BiSb3Te6 (R-3m), P replacing Te; ML-HSE06 hybrid DFT (remark: further charges may be stable); (0/-1) level's depth below the conduction band minimum 0.51 eV
RbHfF5 (P21/c), Nb replacing Hf; ML-r²SCAN with HSE06 band edges (remark: further charges may be stable); (0/-1) level's depth below the conduction band minimum 1.99 eV
CaZnO2 (Pna21), N replacing O; ML-HSE06 hybrid DFT (remark: further charges may be stable); (0/-1) level's depth below the conduction band minimum 1.67 eV
BeC2O4 (P21/c), C vacancy; ML-r²SCAN with HSE06 band edges (remark: further charges may be stable); (0/-1) level's depth below the conduction band minimum 2.06 eV
SrSe (Fm-3m), N on Se's site; ML-DD-RSH-CAM (remark: further charges may be stable); (0/-1) level's depth below the conduction band minimum 1.82 eV
MgSiN2 (I-42d), N vacancy; ML-DD-RSH-CAM (remark: further charges may be stable); (0/-1) level's depth below the conduction band minimum 0.86 eV
CaTe (R3m), Ca vacancy; ML-r²SCAN+rVV10 with HSE06 band edges (remark: further charges may be stable); (0/-1) level's depth below the conduction band minimum 2.08 eV
BiGa2N3 (Cmc21), V on Bi's site; ML-HSE06 hybrid DFT (remark: further charges may be stable); (0/-1) level's depth below the conduction band minimum 0.28 eV